Surrogate-model predictions

Within ML-estimated HSE06, the nearest-neighbour configuration of the C_O substitutional defect and an interstitial Fe atom in α-Al2O3 is found to have a fixed-charge binding energy (q = +4) of 0.46 eV. Within ML-predicted HSE06, substitutional Ge on the Hf sublattice next to Li in place of one Hf atom in Hf0.5Zr0.5O2 in hafnia's polar orthorhombic form, with Hf and Zr in alternate (001) planes is found to have a binding energy with pair and constituents neutral of 0.77 eV. A Cl_O substitution paired with interstitial Cr in β-Ga2O3 was studied in ML-predicted HSE06, where its binding energy of the pair in charge state +2 equals -0.51 eV. The Ni_Hf-O_i pair in monoclinic HfO2 in P21/c was studied in ML-estimated HSE06, where its association energy for Ni_Hf(-3) + O_i(-2) → Ni_Hf–O_i(-5) equals -0.59 eV. Within estimated HSE06, an extra O atom between lattice sites and one Sn atom in place of a host Si atom on neighbouring sites in 4H-SiC is found to have a pair binding energy at total charge -2 of 0.11 eV. Within ML-HSE06, a complex of Y in place of one Ga atom and an extra, interstitial O atom in hexagonal GaN is found to have a pair binding energy at total charge +1 of 0.53 eV. An interstitial K atom and an interstitial O atom on neighbouring sites in silicon was studied in ML-predicted HSE06, where its binding energy (positive if they attract) (Fermi level at the conduction band's bottom) equals 0.38 eV. A nearest-neighbor pair of a carbon interstitial and a Na_B substitution in h-BN in P63/mmc was studied in estimated HSE06, where its binding energy evaluated at mid-gap equals 3.02 eV. Within surrogate HSE06, the In_C-Te_C pair in diamond is found to have a binding energy for all-neutral constituents of 3.15 eV. Within ML-predicted HSE06, Fe substituting for Al adjacent to an empty N lattice site in wurtzite AlN is found to have a E_B (neutral) of 2.61 eV. Within surrogate HSE06, C in place of one Ge atom next to an extra, interstitial Cr atom in diamond-cubic Ge in Fd-3m is found to have a defect-pair binding energy for C_Ge(0) + Cr_i(0) → C_Ge–Cr_i(0) of 0.4 eV. The Sb_Sn substitutional defect as a nearest neighbour of C at a site normally held by O in rutile SnO2 in P42/mnm was studied in ML-HSE06, where its binding energy in the neutral charge state equals 1.65 eV.